Machine-learning estimates, not calculations

At the ML-r2SCAN+rVV10 level, Fm$\bar{3}$m YP(100) deposited on Immm V$_{3}$B$_{4}$(001) shows a work of interfacial separation of 2.42 J/m².